Compound; Space group; System; Method; Median group velocity of heat-carrying phonons [km/s]
Er7In9O24; #148; at 300 K; ML-r²SCAN; 2.74
BiIn2O6Sc; #148; at 300 K; ML-r²SCAN; 2.55
AgKSe2; #14; at 300 K; ML-r2SCAN+rVV10; 1.49
Cu2O6PtTi; #146; at 300 K; ML-r²SCAN; 3.06
CoMgO2; #11; at 300 K; ML-r2SCAN+U; 4.33
CaS5Sn4; #71; at 300 K; ML-r2SCAN+rVV10; 2.02
BaSr3Li16P8; R-3m; at 300 K; ML-r²SCAN; 3.24
B5F3O7Sr; #36; at 300 K; ML-r²SCAN; 2.45
BaF6Np; #225; at 300 K; ML-r²SCAN; 2.56
CdCu2GeO2S2; #5; at 300 K; ML-r²SCAN; 2.17
AlO7TaW; #2; at 300 K; ML-r²SCAN; 2.96
AgS3ScSr; #11; at 300 K; ML-r²SCAN; 2.24